Mn9PdGa2 [P4/mmm] / ML-r2SCAN / CIELAB lightness L*: 76.6
Ir2CuGa [Fm-3m] / ML-r2SCAN / CIELAB lightness L*: 74.5
Pd2CuGe5 [I4/mmm] / ML-r2SCAN / CIELAB lightness L*: 87.2
FeGeTi2 [P4/mmm] / ML-r2SCAN / CIELAB lightness L*: 77.1